Machine-learning estimates (not simulated directly).

At the ML-HSE06 level, Bi2Tl (space group P6/mmm) shows an estimated band gap of 0.00 eV. At the ML-HSE06 level, C34H30N4O2 (space group P-1) shows an estimated band gap of 2.69 eV. At the ML-HSE06+D3 level, VC10O6N3H8 (space group C2/m) shows an estimated band gap of 3.36 eV. According to ML-HSE06, Ag3Bi4O12 (space group R-3) has an estimated band gap of 0.00 eV. At the ML-HSE06 level, Zr2OS3 (space group P21/m) shows an estimated band gap of 2.13 eV. According to ML-HSE06, CsCuF6Fe (space group P1) has an estimated band gap of 4.27 eV. According to ML-HSE06, Ba2GaTe (space group Cmcm) has an estimated band gap of 0.00 eV. At the ML-HSE06 level, C13H13ClN2O (space group P-1) shows an estimated band gap of 3.69 eV. According to ML-HSE06, TiIn2SnO6 (space group R3) has an estimated band gap of 2.37 eV. According to ML-HSE06, Ba2Pb3S8 (space group Pmma) has an estimated band gap of 1.07 eV. At the ML-HSE06 level, C10H13N3O7 (space group P21) shows an estimated band gap of 4.25 eV. According to ML-HSE06, GeN6Ti2W (space group Pna21) has an estimated band gap of 1.95 eV.